{"compound": "Pt2TeS3", "space_group": "Cc", "method": "ML-r2SCAN", "low-frequency dielectric constant": 17.9}
{"compound": "Ni2TiO4", "space_group": "Cmmm", "method": "ML-r2SCAN", "low-frequency dielectric constant": 17.9}